Compound; Space group; Case; Theory; Remark; Acceptor ionization energy (0/-) [eV]
CdAs4; P4_12_12; C dopant on an As site; ML-r²SCAN with HSE06 band edges; further charges may be stable; 0.22
Ga2SeO6; P4_2/mnm; Ga on the Se site; ML-r²SCAN with HSE06 band edges; further charges may be stable; 0.55
HgAg2SiS4; Pmn2_1; Li dopant on a Hg site; ML-HSE06 hybrid DFT; further charges may be stable; 0.05
Sn2BaO3; C2; F dopant on an O site; ML-HSE06 hybrid DFT; further charges may be stable; 1.65
InSbSe; P3m1; Sb on the Se site; ML-r²SCAN+rVV10 with HSE06 band edges; further charges may be stable; 0.04
BiAc3Se3; R3c; Ni dopant on a Bi site; ML-HSE06 hybrid DFT; further charges may be stable; 0.32
K3BP2; C2/c; interstitial H atom; ML-HSE06 hybrid DFT; further charges may be stable; 1.36
ScCuO2; P6_3/mmc; C dopant on an O site; ML-HSE06 hybrid DFT; further charges may be stable; 1.75